In place of calculations or measurements, all entries below give a machine-learned model's estimate of what the named method would yield. Some random noise has been added.

The predicted association energy (positive = bound) for neutral defects for Nb on Ge's site next to interstitial Pt in zinc-blende SiGe (F-43m, an ordered alloy), using estimated HSE06, is about 2.9 eV.
Next is Mn_Ge-Mo_Ge in diamond-cubic Ge (Fd-3m), where estimated HSE06 puts the association energy (neutral pair from neutral constituents, positive means attraction) at about 2.16 eV.
Evaluating the interstitial binding energy (relative to the existing neutral cluster and a distant neutral interstitial, positive if bound) for α-germanium containing a single Ru interstitial attached to the vacancy-centred P4V cluster with estimated HSE06 gives 3.9 eV.
According to estimated HSE06, the pairing energy (neutral defects, > 0 is attractive) for the (Auᵢ + Ru(Ge)) complex in zinc-blende Si₀.₅Ge₀.₅ (atomically ordered alloy) equals about 1.6 eV.
Within estimated HSE06, the vacancy-dopant cluster binding energy (amount by which the neutral cluster lies below all its isolated neutral parts) for a vacancy decorated with three In and one Sn on adjacent substitutional sites in diamond cubic Si (Fd-3m) comes to 6.3 eV.
For reference, the estimated HSE06 pairing energy (neutral pair from neutral constituents, positive if bound) for a C–Pd defect pair (C<sub>Si</sub>–Pd<sub>i</sub>) in zinc-blende SiGe (F-43m, alloy in an ordered configuration) is 0.35 eV.
Estimated HSE06 predicts the binding energy (positive if they attract) (between neutral defects) for the complex formed by a selenium-for-silicon substitution and an arsenic-for-silicon substitution in zinc-blende SiGe (F4̄3m, an ordered alloy) to be 0.7 eV.
